Machine-learning estimates, not calculations

| compound | functional | remark | interface separation energy [J m⁻²] |
|---|---|---|---|
| Nb3Au(110)/VH2(111) interface | ML-r2SCAN+rVV10 | - | 3.69 |
| P6/mmm BaAg5(10-10) on Pm-3m MgAu(110) | ML-r2SCAN+rVV10 | - | 1.62 |
| Hf(0001)/Al(100) interface | ML-r2SCAN+rVV10 | - | 3.69 |
| Be(10-11)/LaMg2(111) interface | ML-r2SCAN+rVV10 | - | 2.3 |
| Pt2Ge(11-21)/K3P(10-10) interface | ML-r2SCAN+rVV10 | this method failed a lab check: work of separation | 1.13 |
| MnAs(10-10)/SnO(001) interface | ML-r2SCAN+rVV10 | this method failed a lab check: work of separation | 0.67 |
| InS(010)/PbSe(110) interface | ML-r2SCAN+rVV10 | - | 0.68 |
| MnIr(112)/ZnSiAs2(110) interface | ML-r2SCAN+rVV10 | this method failed a lab check: work of separation | 2.56 |
| Ca2GeO4(101)/LuNiSb(110) interface | ML-r2SCAN+rVV10 | - | 1.59 |
| Im-3m Nb(110) on P63mc MoN(10-10) | ML-r2SCAN+rVV10 | - | 4.8 |
| VB(111)/FeAs2(010) interface | ML-r2SCAN+rVV10 | this method failed a lab check: work of separation | 2.39 |
| GdNbO4(22-1)/MgAl2Se4(0001) interface | ML-r2SCAN+rVV10 | - | 0.46 |
| Hf5Si3(10-10)/Hf5Al3N(10-10) interface | ML-r2SCAN+rVV10 | - | 4.51 |
| P4/mmm MnPt(110) on P63/mmc Cr2AlC(0001) | ML-r2SCAN+rVV10 | - | 4.84 |
| Sn(110)/K2PtS2(001) interface | ML-r2SCAN+rVV10 | this method failed a lab check: work of separation | 0.36 |
| Zn2V2O7(110)/LuTaO4(010) interface | ML-r2SCAN+rVV10 | - | 1.71 |
| ThSe(100)/MnTiO3(01-12) interface | ML-r2SCAN+rVV10 | this method failed a lab check: work of separation | 1.46 |
| Hf(0001)/monoclinic MoO2(10-1) interface | ML-r2SCAN+rVV10 | - | 4.1 |
| SrGa4(101)/LaP(100) interface | ML-r2SCAN+rVV10 | this method failed a lab check: work of separation | 1.25 |
| NbAu2(10-10)/HoN(100) interface | ML-r2SCAN+rVV10 | this method failed a lab check: work of separation | 3.02 |
| RuAl(110)/SrSnO3(001) interface | ML-r2SCAN+rVV10 | this method failed a lab check: work of separation | 2.35 |
| YP(100)/Si(111) interface | ML-r2SCAN+rVV10 | this method failed a lab check: work of separation | 1.36 |
| Cmcm Pd3Te2(010) on Pm-3m Ba3SnO(100) | ML-r2SCAN+rVV10 | - | 1.88 |
| ZrTe3(001)/LaRhO3(001) interface | ML-r2SCAN+rVV10 | this method failed a lab check: work of separation | 0.78 |
| R-3m CdCN2(11-20) on Fm-3m K2Te(110) | ML-r2SCAN+rVV10 | - | 0.81 |
| P4/nmm CuMnAs(100) on R-3m RbSmSe2(0001) | ML-r2SCAN+rVV10 | this method failed a lab check: work of separation | 0.29 |
| F-43m LiZnP(110) on Pnnm RuP2(101) | ML-r2SCAN+rVV10 | - | 1.48 |
| I41/a SrMoO4(112) on I-42m Cu2HgSiTe4(110) | ML-r2SCAN+rVV10 | - | 0.37 |
| MnIr(112)/LiCl(100) interface | ML-r2SCAN+rVV10 | this method failed a lab check: work of separation | 0.59 |
| Nb(110)/Ba2NF(01-12) interface | ML-r2SCAN+rVV10 | this method failed a lab check: work of separation | 0.58 |
| Sr3SnO(110)/LiAlGe(110) interface | ML-r2SCAN+rVV10 | this method failed a lab check: work of separation | 0.8 |
| Fm-3m Ag(100) on Imma BaAg2(011) | ML-r2SCAN+rVV10 | - | 1.49 |